Output of a DFT surrogate for possibly hypothetical materials (not first-principles results).

Mg10Ir3Ru2O20 (space group #164) by ML-r²SCAN → energy width of the spin-wave spectrum 134 meV
TmPt4P2 (space group #136) by ML-r²SCAN → total DOS at the Fermi energy 0.47 per eV per atom
CsNa2LaSnTe2S2 (space group #2) by ML-r²SCAN+SOC → bandgap (r2SCAN, SOC included) 1.7 eV
R-3 MgTiO3(0001) on Fd-3m Ge(111) by ML-r²SCAN+rVV10 → shortest interatomic distance across the interface 2.1 Å